Surrogate-model predictions

Q: What does estimated HSE06 give for a magnesium–copper defect pair (Mg_Zr–Cu_Hf) in ordered Hf₀.₅Zr₀.₅O₂ (Pc, No. 7) (an ordered alloy)?
A: The complex binding energy for Fermi level at the host's own trapped hole's level (energy cost of separating the pair) is 0.97 eV.

Q: What does ML-predicted HSE06 give for a chromium–germanium defect pair (Crᵢ–Ge_Zr) in m-zirconia?
A: The complex binding energy for Ge_Zr• + Crᵢ••• → (Ge_Zr-Crᵢ)•••• (energy cost of separating the pair) is 0.32 eV.

Q: What does ML-estimated HSE06 give for a vacancy–gallium defect pair (V_Al–Ga_La) in rhombohedral lanthanum aluminate (R3̄c, No. 167)?
A: The complex binding energy for E_F at the VBM (energy cost of separating the pair) is 0.3 eV.

Task: estimate the surrogate HSE06 result for an iron–carbon defect pair (Fe_Al–C_O) in α-alumina (R3̄c, No. 167).
Answer: complex binding energy for C_O•• + Fe_Al× → (C_O-Fe_Al)•• (energy cost of separating the pair) 1.67 eV

Q: What does estimated HSE06 give for a sodium–hafnium defect pair (Na_La–Hf_La) in hexagonal lanthanum oxide (P3̄m1, No. 164)?
A: The complex binding energy for neutral pair from neutral constituents (energy cost of separating the pair) is 4.12 eV.

Q: What does estimated HSE06 give for an antimony–molybdenum defect pair (Sb_In–Mo_In) in c-indium oxide?
A: The complex binding energy for Fermi level at the host's own trapped hole's level (energy cost of separating the pair) is -1.88 eV.

Task: estimate the ML-predicted HSE06 result for S migration by the vacancy mechanism in YF3 (Pnma) (orthorhombic, on F's site, paired with a vacancy of F, charge +2).
Answer: migration barrier 0.91 eV

Task: estimate the estimated HSE06 result for Li on Hf's site next to Lu on Hf's site in monoclinic HfO2 (P21/c) (remark: shallow levels aren't counted).
Answer: E(+/2+) - E_VBM 0.18 eV

Task: estimate the ML-estimated HSE06 result for a substitutional zinc atom neighboring a substitutional vanadium atom in diamond (carbon).
Answer: complex binding energy for E_F at midgap (energy cost of separating the pair) 3.97 eV

Task: estimate the estimated HSE06 result for a fluorine–boron defect pair (Fᵢ–B_Ge) in diamond-cubic germanium (Fd3̄m, No. 227).
Answer: complex binding energy for B_Ge′ + Fᵢ• → (B_Ge-Fᵢ)× (energy cost of separating the pair) 0.72 eV

Q: What does estimated HSE06 give for a fluorine–sulfur defect pair (Fᵢ–S_O) in α-quartz silica (P3₂21, No. 154) (remark: shallow levels aren't counted)?
A: The acceptor ionization energy (-/0) is 3.44 eV.

Q: What does surrogate HSE06 give for a tellurium–indium defect pair (Te_N–In_Al) in w-aluminum nitride?
A: The complex binding energy for neutral pair from neutral constituents (energy cost of separating the pair) is 0.31 eV.

Task: estimate the ML-predicted r2SCAN result for Hfᵢ diffusion in WS₂ (tungsten disulfide) (P6₃/mmc, No. 194) (bulk 2H, q=+2).
Answer: migration barrier 1.6 eV

Q: What does ML-estimated HSE06 give for a potassium–molybdenum defect pair (Kᵢ–Mo_Ge) in hexagonal germanium dioxide (remark: shallow levels aren't counted)?
A: The E(2+/3+) - E_VBM is 2.05 eV.

Q: What does ML-estimated r2SCAN give for V_O-mediated Te_O diffusion in BeO (beryllium oxide) (P6₃mc, No. 186) (wurtzite, q=+2)?
A: The migration barrier is 4.26 eV.

Q: What does ML-estimated r2SCAN give for Ptᵢ diffusion in ordered In₀.₅Ga₀.₅As (P4̄m2, No. 115) (ordered zinc-blende, q=0)?
A: The migration barrier is 0.63 eV.

Q: What does ML-estimated HSE06 give for W migration by the vacancy mechanism in YOF (R-3m) (rhombohedral, on Y's site, paired with a vacancy of Y, charge 0)?
A: The migration barrier is 3.57 eV.

Task: estimate the ML-predicted HSE06 result for interstitial vanadium neighboring phosphorus on the germanium site in zinc blende Si₀.₅Ge₀.₅ (F4̄3m, No. 216) (an ordered alloy).
Answer: complex binding energy for E_F at the CBM (energy cost of separating the pair) 0.54 eV

Task: estimate the estimated HSE06 result for a fluorine–silver defect pair (F_O–Ag_Cu) in cuprite cuprous oxide (remark: shallow levels aren't counted).
Answer: acceptor ionization energy (-/0) 1.05 eV

Task: estimate the ML-HSE06 result for a chlorine–magnesium defect pair (Clᵢ–Mg_Si) in 4H-silicon carbide (remark: shallow levels aren't counted).
Answer: acceptor ionization energy (-/0) 0.88 eV

Q: What does estimated HSE06 give for a chlorine–aluminum defect pair (Cl_N–Al_Ga) in wurtzite gallium nitride (P6₃mc, No. 186) (remark: shallow levels aren't counted)?
A: The E_CBM - E(0/2+) is 0.23 eV.

Q: What does estimated HSE06 give for vanadium (V, which isn't a vacancy) on Si's site next to interstitial Cl in diamond cubic Si (Fd-3m)?
A: The complex binding energy for E_F at the CBM (energy cost of separating the pair) is 1.4 eV.

Q: What does surrogate r2SCAN give for Taᵢ diffusion in CdTe (cadmium telluride) (F4̄3m, No. 216) (zinc-blende, q=+1)?
A: The migration barrier is 1.05 eV.

Q: What does ML-estimated HSE06 give for Cu on Ga's site next to Ta on Ga's site in zinc-blende GaAs (F-43m)?
A: The complex binding energy for Cu_Ga′′ + Ta_Ga• → (Cu_Ga-Ta_Ga)′ (energy cost of separating the pair) is 0.66 eV.

Q: What does surrogate HSE06 give for a silicon–calcium defect pair (Si_Sr–Ca_Sr) in antiferrodistortive strontium titanate?
A: The complex binding energy for Ca_Sr× + Si_Sr•• → (Ca_Sr-Si_Sr)•• (energy cost of separating the pair) is -0.01 eV.

Task: estimate the ML-estimated HSE06 result for a nitrogen–lanthanum defect pair (N_O–La_Sc) in C-type scandium oxide (remark: shallow levels aren't counted).
Answer: E(2+/4+) - E_VBM 1.28 eV

Task: estimate the ML-predicted HSE06 result for a potassium–rhenium defect pair (Kᵢ–Re_Zn) in InGaZnO₄ (IGZO) (P2/m, No. 10) (an ordered alloy).
Answer: complex binding energy for Re_Zn••• + Kᵢ• → (Re_Zn-Kᵢ)•••• (energy cost of separating the pair) -1.05 eV

Task: estimate the estimated r2SCAN result for Ti migration by the vacancy mechanism in ZnTe (F-43m) (zinc-blende, on Zn's site, paired with a vacancy of Zn, charge 0).
Answer: migration barrier 1.52 eV

Task: estimate the surrogate HSE06 result for a vacancy–calcium defect pair (V_Zn–Ca_Zn) in zinc blende ZnS.
Answer: complex binding energy for neutral pair from neutral constituents (energy cost of separating the pair) 0.48 eV

Q: What does ML-estimated HSE06 give for a selenium–sulfur defect pair (Se_N–S_N) in c-boron nitride?
A: The complex binding energy for neutral pair from neutral constituents (energy cost of separating the pair) is 0.83 eV.

Task: estimate the estimated r2SCAN result for C migration by the vacancy mechanism in SnO2 (P42/mnm) (rutile, on O's site, paired with a vacancy of O, charge +2).
Answer: migration barrier 2 eV

Task: estimate the estimated HSE06 result for Ga on Y's site next to a vacancy of O in cubic Y2O3 (Ia-3) (remark: shallow levels aren't counted).
Answer: E(2-/-) - E_VBM 5.1 eV